# Approximate values from a learned model for possibly hypothetical materials (not first-principles results)

ML-r²SCAN predicts that Mg3BeTe4 (P31m, no. 157) has an electronic part of the relative permittivity (ε_el) of 5.44.
ML-HSE predicts that ZnHfN2 (I-42d) has an electronic part of the relative permittivity (ε_el) of 5.81.
ML-HSEsol gives SrHf2SnS6 (Pmn2_1, no. 31) an electronic part of the relative permittivity (ε_el) of 7.83.
ML-HSE06, on the structure from r²SCAN gives TlCrO3F (P1, no. 1) an electronic contribution to the relative permittivity at the HSE06 level of 3.57.
ML-r²SCAN and r²SCAN+rVV10 predicts that Y3BiO6 (Ia-3, no. 206) has an electronic part of the relative permittivity (ε_el) of 4.50.
ML-HSE gives Ga6Mo4RuO22 (Amm2) an electronic part of the relative permittivity (ε_el) of 5.11.
ML-r²SCAN predicts that Cs2BaW2O8 (C2/c) has a high-frequency dielectric constant ε_∞ (r2SCAN) of 2.86.
ML-HSE gives Mg2InSbN4 (Pmn2_1, no. 31) an electronic part of the relative permittivity (ε_el) of 5.09.
ML-HSE predicts that KNdP4O12 (C2/c, no. 15) has an electronic part of the relative permittivity (ε_el) of 2.50.
ML-HSE predicts that La2(CN2)NCl (Cmmm, no. 65) has an electronic part of the relative permittivity (ε_el) of 4.51.
ML-HSE gives RbLuZnF6 (P2_1/m, no. 11) an electronic part of the relative permittivity (ε_el) of 2.15.
ML-HSE predicts that Li2BSO4F3 (Cmcm, no. 63) has an electronic part of the relative permittivity (ε_el) of 2.09.